Estimates, from a fitted model

For each compound: ML-estimated lattice constant c [Å]; ML-estimated room-temperature thermal conductivity [W/(m K)]; ML-estimated formation enthalpy [eV/atom]
trigonal Rb3Bi2I6Cl3 (P-3m1) | 11.83, 0.245, -1.15
rhombohedral Ge0.5Ga0.5Bi2Te4 (R-3m) | 35.61, 0.64, -0.25
trigonal TlP3F18 (P-3) | 8.30, 1.17, -2.59
tetragonal yttrium iron copper phosphide YFe1.8Cu0.2P2 (I4/mmm) | 9.37, 6.4, -0.96
Cs10N3F (P-6m2) | 9.80, 0.492, -0.47
tetragonal rubidium potassium selenide RbK2Se2 (I4/mmm) | 13.28, 0.95, -1.21
tetragonal cesium zinc phosphide CsZnP (P4/nmm) | 10.31, 2.20, -0.53
Cs0.05K6.95AgW4O16 (P63mc) | 10.43, 0.99, -2.19
tetragonal Ba2CoScAsO3 (P4/nmm) | 16.03, 2.54, -2.52
tetragonal Y2B5F21 (P4_12_12) | 10.59, 3.03, -3.49
hexagonal yttrium molybdenum germanide YMo6Ge6 (P6/mmm) | 7.72, 8.0, -0.33
Y1.25Nd0.75Ge2S2O5 (I4/mmm) | 13.46, 2.38, -2.50
Sm0.9RhPb0.1O3 (R-3c) | 12.95, 3.52, -2.35
KPrEuH2O2 (I4/mmm) | 13.51, 2.25, -2.02
tetragonal calcium indium fluoride Ca4In2F (I4_1/amd) | 19.62, 1.08, -1.23
EuMnGe (P63/mmc) | 7.14, 2.80, -0.57
rhombohedral gold chromium selenide AuCrSe2 (R-3m) | 23.73, 1.54, -0.48
hexagonal lanthanum iron arsenide La3Fe3As7 (P6_3/m) | 7.17, 2.49, -0.89
Pt2SnAg2 (P42/mnm) | 6.81, 33.7, -0.25
hexagonal NaCs2GaF6 | 13.95, 1.25, -3.10
hexagonal beryllium silver antimonide BeAgSb (P6_3mc) | 7.19, 11.2, 0.01
Ti2GaLi (P63/mmc) | 5.69, 12.0, -0.31
hexagonal In0.4016Sn0.6024Pd0.4Au0.596 intermetallic (P6_3/mmc) | 11.10, 33.2, -0.36
CsTcO4 (I41/a) | 13.18, 1.55, -1.78
hexagonal SmFeAl intermetallic (P-62m) | 5.62, 5.1, -0.31
hexagonal TiB2Mn0.3Ir2.7 (P-62m) | 3.167, 10.7, -0.64
tetragonal lanthanum tantalum oxide La3Ta2O6 (I4/mmm) | 16.90, 7.0, -3.14
Sc3Al7Fe3Si5 (P63/mmc) | 7.30, 3.99, -0.53
LiNa2(NBr2)3 (P42/m) | 11.73, 0.90, -0.78
YPb11Ti (I4/mmm) | 10.17, 8.2, -0.15
rhombohedral AgP2Se6Sb (R-3) | 29.80, 1.23, -0.19
tetragonal CeAuMg3 intermetallic (I4mm) | 8.37, 17.2, -0.40